# Estimates from a network trained on simulations for possibly hypothetical materials (not first-principles results)

Ni3Al on a-HfO2, interfacial oxygen 4.5 nm⁻² by ML-r2SCAN meta-GGA (remark: a learned potential made the glass) → unrelaxed W_sep 3.37 J/m2
monoclinic Zr-Ti-Pd-Sn compound ZrTiPd2Sn2 [Pm, monoclinic], H_{i} defect, at the allowed chemical potentials that minimize its formation energy by ML-r²SCAN with HSE06 band edges (remark: further charges may be stable) → E_form (E_F at midgap) 1.15 eV
a-Zn-Al-Sn-Ga-O (cation ratio Zn:Al:Sn:Ga = 28:28:25:19) by ML-r²SCAN+rVV10 (remark: a learned potential made the glass) → mass density 5.21 g/cm^3
cubic Ra3ZnS4 (radium zinc sulfide) [P-43m, cubic] by ML-r2SCAN meta-GGA → low-frequency dielectric constant 12.2
cubic Bi4Zr3O12 (bismuth zirconium oxide) [I-43d, cubic], Va_{Zr} defect by ML-r²SCAN with HSE06 band edges (remark: further charges may be stable) → ε(-1/0) − E_v 1.15 eV
Ag2HgSiTe2Se2 [C2], P on Si's site by ML-r²SCAN+rVV10 with HSE06 band edges (remark: further charges may be stable) → ε(0/+1) − E_v 0.89 eV
triclinic Cr5O9 (chromium oxide) [P-1, triclinic] by ML-r2SCAN meta-GGA → formation energy from the elements -2.25 eV/atom
Sb(0001) on a MgCO3(10−14) substrate by ML-r²SCAN+rVV10 (remark: this method failed a lab check) → reversible work per unit area to separate the interface into two free surfaces 0.24 J/m2
cubic HoRh(110) contact to orthorhombic TlAgTe(001) by ML-r²SCAN+rVV10 with HSE06 band edges (remark: this method failed a lab check; 4f levels left out) → electron Schottky barrier 0.28 eV
LiCl·H2O [Cmcm], F on O's site by ML-r²SCAN with HSE06 band edges (remark: further charges may be stable) → ε(0/+1) − E_v 3.22 eV
monoclinic monopotassium phosphoramidate (KPO3NH3) [P21/c, monoclinic], interstitial N (N_{i}) diffusion, ion charge: 1, path: the easiest by ML-r²SCAN on a learned potential's paths → migration energy 0.70 eV
rhombohedral HgSb2O6 [R3, rhombohedral] by ML-r²SCANh (remark: without LO-TO splitting) → highest Γ-point phonon frequency 760 cm-1
triclinic Ba3Ga4O9 (barium gallium oxide) [P-1, triclinic], neutral Va_{O} defect, oxygen chemical potential at its upper limit by ML-r2SCAN meta-GGA → formation energy 4.10 eV
CaTiO3/SrTiO3 (substrate: LaAlO3(001)) by an ML model of a dielectric-dependent hybrid + SOC (remark: this method failed a lab check) → ΔE_v (CaTiO3 relative to SrTiO3) -0.16 eV
monoclinic KSb (potassium antimonide) [P21/c, monoclinic], S_{Sb} defect by ML-r²SCAN+rVV10 with HSE06 band edges (remark: further charges may be stable) → ε(-1/0) − E_v 0.74 eV
Sr0.5Pb0.5Zr0.75Ti0.25O3/YLuO3 on Ba0.5Pb0.5Zr0.5Sn0.5O3(001) by an ML model of a dielectric-dependent hybrid + SOC (remark: this method failed a lab check) → ΔE_c (YLuO3 relative to Sr0.5Pb0.5Zr0.75Ti0.25O3) 2.42 eV